Machine-learning estimates, not calculations

| Formula | Method | Remark | Ideal work of separation [J/m2] |
|---|---|---|---|
| orthorhombic barium bromide (001) deposited on trigonal SrZn2P2(0001) | ML-estimated r2SCAN+rVV10 | - | 0.42 |
| cubic zirconium nitride (100) deposited on trigonal tantalum hemicarbide (10-10) | ML-estimated r2SCAN+rVV10 | - | 3.68 |
| monoclinic niobium ditelluride (20-1) deposited on tetragonal molybdenum dioxide (100) | ML-estimated r2SCAN+rVV10 | - | 0.36 |
| orthorhombic SrGa2Te4(110) deposited on tetragonal yttrium phosphate (100) | ML-estimated r2SCAN+rVV10 | - | 0.6 |
| orthorhombic BaPdS2(110) deposited on hexagonal molybdenum diselenide (0001) | ML-estimated r2SCAN+rVV10 | - | 0.36 |
| cubic lead telluride (110) deposited on cubic silicon(100) | ML-estimated r2SCAN+rVV10 | - | 1.24 |
| hafnium(0001)/boron nitride (0001) (layered boron nitride type) interface | ML-estimated r2SCAN+rVV10 | this method failed its lab check | 0.43 |
| MAX-phase V2GaC(10-10) deposited on tetragonal gold(I) iodide (001) | ML-estimated r2SCAN+rVV10 | this method failed a lab check: work of separation | 0.54 |
| MAX-phase Zr2InN(10-10) deposited on orthorhombic CaAg(010) | ML-estimated r2SCAN+rVV10 | - | 1.03 |
| Pm-3m NdHg(100) on P63/mmc TaS2(0001) | ML-estimated r2SCAN+rVV10 | - | 2.51 |
| cubic dititanium carbide (100) deposited on cubic Pd13Te3(100) | ML-estimated r2SCAN+rVV10 | - | 4.23 |
| R-3m Pt2Te3(0001) on P42/mmc PtS(101) | ML-estimated r2SCAN+rVV10 | this method failed a lab check: work of separation | 0.6 |
| Fm-3m TbAs(100) on P-4m2 AlGaAs2(100) [zincblende (110)] | ML-estimated r2SCAN+rVV10 | this method failed a lab check: work of separation | 0.76 |
| pyrite-type palladium diarsenide (100) deposited on B2 ErMg(100) | ML-estimated r2SCAN+rVV10 | - | 3.15 |
| cubic MgPd(110) deposited on hexagonal lanthanum(0001) | ML-estimated r2SCAN+rVV10 | - | 2.12 |
| hexagonal beryllium oxide (11-20) deposited on cubic lithium antimonide (110) | ML-estimated r2SCAN+rVV10 | - | 0.5 |
| monoclinic niobium ditelluride (20-1) deposited on cubic zirconia(110) | ML-estimated r2SCAN+rVV10 | this method failed a lab check: work of separation | 0.45 |
| cubic titanium carbide (100) deposited on tetragonal ditantalum silicide (211) | ML-estimated r2SCAN+rVV10 | - | 3.39 |
| CsCl-type thallium chloride (110) deposited on orthorhombic LaOS(201) | ML-estimated r2SCAN+rVV10 | - | 0.67 |
| cubic YMg(100) deposited on trigonal magnesium chloride (0001) | ML-estimated r2SCAN+rVV10 | this method failed a lab check: work of separation | 0.28 |
| Pnma CoB(001) on R32 Ni3Se2(01-12) | ML-estimated r2SCAN+rVV10 | - | 2.66 |
| hexagonal scandium oxysulfide (0001) deposited on cubic cesium lead bromide (100) | ML-estimated r2SCAN+rVV10 | - | 0.33 |
| gold(001)/aluminium diboride-type magnesium diboride (10−11) interface | ML-estimated r2SCAN+rVV10 | this method has passed no lab check, and failed one on pairs that react | 2.53 |
| C15 YNi2(111) deposited on trigonal V6C5(0001) | ML-estimated r2SCAN+rVV10 | - | 4.25 |